According to ML-DFT (r2SCAN), amorphous Ni60Zr22Hf18 (remark: a learned potential made the glass) has a mass per unit volume of 9.71 g/cm3. According to ML-DFT (r2SCAN), the (410) face of Pt4BLi2Si in Pmma has a workfunction of 4.48 eV. According to ML-DFT (r2SCAN), CoZn6Mg in P4/mmm has an ωp of 4.77 eV. According to ML-r2SCAN+U, Bi2MnO4 in Fm-3m has a rigidity modulus of 19.9 GPa. At the ML-HSE06 + SOC level, MgS0.25Se0.75/Al0.625Ga0.375As0.6875Sb0.3125 on GaSb(110) (remark: this method failed a lab check) shows a VBM of MgS0.25Se0.75 relative to Al0.625Ga0.375As0.6875Sb0.3125 of -2.05 eV. According to ML-r2SCAN with hybrid band edges, amorphous Sc0.5Zr0.5N1.17 on monolayer MoTe2 (remark: a learned potential made the glass; this method failed a lab check) has a CBM of Sc0.5Zr0.5N1.17 relative to MoTe2 of 0.90 eV. At the ML-DFT (r2SCAN) level, an amorphous SiO2–HfO2 dielectric stack whose bismuth oxide interlayer contains 3.6×10¹⁴ cations per square centimetre (remark: a learned potential made the glass; this method failed a lab check; the HfO2 is largely crystalline) shows a ΔVth of -0.719 V. According to ML-r2SCAN+rVV10, a neutral vacant barium site (Va_{Ba}) in Ba4Ag4Si2Te9 in Pbam (Ba-rich limit) has a defect formation energy of 5.25 eV.